{"formula": "Zr (0001)/YB6 (111) stack", "xc": "ML-r2SCAN+rVV10", "remark": "this method failed a lab check", "interfacial work of separation [J m-2]": 3.43}